Properties predicted by machine learning for possibly hypothetical materials

- melt-quenched amorphous nickel-hafnium (57 at.% Ni and 43 at.% Hf): ML-r²SCAN (remark: a learned potential made the glass) mass per unit volume 12.25 g/cc
- Pt₃Si contact to diamond(100): ML-r²SCAN interfacial energy γ 3.83 J/m²